{"formula": "PH9C2N2ClO2", "sg": "P21", "xc": "ML-r2SCAN+rVV10", "modulus of rigidity [GPa]": 7.5}
{"formula": "C8H7BrO2Ru", "sg": "R-3m", "case": "(10-14) surface, from the bulk band edges", "xc": "ML-HSE06 hybrid DFT", "IP [eV]": 6.27}
{"formula": "As4BiCd4K", "sg": "P2/m, monoclinic", "xc": "ML-r2SCAN+rVV10", "E_form [eV per atom]": -0.27}
{"formula": "P dissolved in Ru at 750 K", "xc": "ML-r2SCAN meta-GGA", "GB segregation free energy [eV]": -1.40}